Machine-learning estimates, not calculations

Compound	Symmetry	Case	Theory	Remark	Result
monoclinic hafnium dioxide	-	pair made of interstitial iron and an aluminum atom occupying a hafnium lattice site	ML-predicted DFT-HSE06	shallow levels aren't counted	(+/0) CTL above the VBM 2.83 eV
sapphire (aluminium oxide)	-	pair made of a lanthanum atom occupying an aluminum lattice site and an iron atom occupying an aluminum lattice site	surrogate DFT-HSE06	-	pair binding energy (positive means attraction) for neutral pair from neutral constituents 0.31 eV
3C-silicon carbide	-	pair made of an antimony atom occupying a carbon lattice site and a germanium atom occupying a carbon lattice site	ML-estimated DFT-HSE06	-	pair binding energy (positive means attraction) for (Ge(C)-Sb(C))^•• from Ge(C)^• + Sb(C)^• -0.35 eV
ordered ferroelectric Hf0.5Zr0.5O2	No. 7	diffusion of interstitial chromium, q=+2	surrogate DFT-r2SCAN	-	migration barrier 2.36 eV
gallium(III) nitride	-	pair made of the gallium self-interstitial and a rhenium atom occupying a gallium lattice site	ML-estimated DFT-HSE06	-	pair binding energy (positive means attraction) for neutral pair from neutral constituents 2.62 eV
beta-gallia	-	pair made of a strontium atom occupying a gallium lattice site and a manganese atom occupying a gallium lattice site	ML-DFT-HSE06	shallow levels aren't counted	(-/2-) CTL above the VBM 3.39 eV
monoclinic zirconium oxide	No. 14	pair made of a tantalum atom occupying a zirconium lattice site and an aluminum atom occupying a zirconium lattice site	surrogate DFT-HSE06	-	pair binding energy (positive means attraction) for neutral pair from neutral constituents 4 eV
aluminum nitride	-	pair made of interstitial chlorine and a hafnium atom occupying an aluminum lattice site	ML-estimated DFT-HSE06	-	pair binding energy (positive means attraction) for p-type limit, EF = Ev -0.21 eV
α-quartz SiO2	P3221	interstitial Li next to interstitial Si	estimated DFT-HSE06	-	pair binding energy (positive means attraction) for (Li(i)-Si(i))^× from Li(i)^• + Si(i)′ 2.15 eV